Estimated by a model fitted to DFT

An extra Cu atom between lattice sites as a nearest neighbour of a vacancy left by a missing O atom in m-ZrO2 was studied in surrogate HSE06 (remark: shallow levels aren't counted), where its CBM-referenced depth of ε(+3/+1) equals 1.99 eV. S substituting for O in the first coordination shell of substitutional Ge on the In site in bixbyite In2O3 was studied in ML-predicted HSE06 (remark: shallow levels aren't counted), where its +3/+1 level below the conduction band minimum equals 1.28 eV. Within ML-predicted HSE06, a complex of interstitial vanadium and interstitial vanadium in cubic diamond (C) (remark: shallow levels aren't counted) is found to have a transition level below conduction band (0/-1) of 0.24 eV. Vanadium in an interstitial position next to a Ga antisite on the Zn site in monoclinic indium gallium zinc oxide (InGaZnO4) (P2/m, monoclinic) (alloy in an ordered configuration) was studied in ML-estimated hybrid DFT (HSE06) (remark: shallow levels aren't counted), where its E_CBM - E(+1/0) equals 0.1 eV. The Li_Zr-C_i pair in Hf0.5Zr0.5O2 in hafnia's polar orthorhombic form, with Hf and Zr in alternate (001) planes was studied in ML-HSE06 (remark: shallow levels aren't counted), where its transition level below conduction band (-3/-5) equals 1.17 eV. Within estimated HSE06, a Sc atom occupying an Al site paired with W in place of one Al atom in α-Al2O3 (remark: shallow levels aren't counted) is found to have a CBM-referenced depth of ε(+3/+2) of 5.65 eV. Within ML-HSE06, Zr in place of one Hf atom next to a Li interstitial in polar orthorhombic HfO2 (remark: shallow levels aren't counted) is found to have a depth of the -1/-2 level below the CBM of 0.41 eV. The P_La-S_O complex in hexagonal La2O3 was studied in ML-HSE06 (remark: shallow levels aren't counted), where its +8/+6 level below the conduction band minimum equals 4.42 eV.